Task: estimate the ML-r²SCAN + spin-orbit coupling result for ordered Rb₀.₂₅Na₀.₇₅MgF₃ in Im3̄, no. 204.
Answer: r2SCAN E_g w/ SOC 7.84 eV

Q: What does ML-r2SCAN give for LiAlZn₂Ga₃Ni₂ in I4/mmm, no. 139?
A: The intensity reflection coefficient at 650 nm is 61.1 %.